Surrogate-model predictions

Compound, Method, Remark, Result
P4/nmm InBi(001) on R-3m KLaTe2(10-14), ML-r²SCAN+rVV10, this method failed a lab check: work of separation, work of interfacial separation 0.38 J m⁻²
In(101)/LiAlO2(100), ML-r²SCAN+rVV10, this method failed a lab check: a work of adhesion's change between two substrates, work of separation (WoS) 0.36 J m⁻²
tetragonal Gd2BiO2(001) on tetragonal TaO2(110), ML-r²SCAN+rVV10, -, work of interfacial separation 2.53 J m⁻²
tetragonal CoSn2(110) on cubic ScS(100), ML-r²SCAN+rVV10, -, work of interfacial separation 1.13 J m⁻²
trigonal Ba5Ta4O15(0001) on cubic SrCl2(111), ML-r²SCAN+rVV10, -, work of interfacial separation 0.26 J m⁻²
cubic BaO(100) on orthorhombic OsP2(101), ML-r²SCAN+rVV10, -, work of interfacial separation 0.82 J m⁻²
Pm-3m LaZn(110) on C2/m CuAl(11-2), ML-r²SCAN+rVV10, -, work of interfacial separation 2.37 J m⁻²
orthorhombic FeAs2(101) on tetragonal LaCuOSe(100), ML-r²SCAN+rVV10, -, work of interfacial separation 1.09 J m⁻²